V₃Pd/CdSe(0001) interface
functional: ML-r²SCAN with HSE06 band edges
remark: this method failed a lab check
n-SBH: -0.44 eV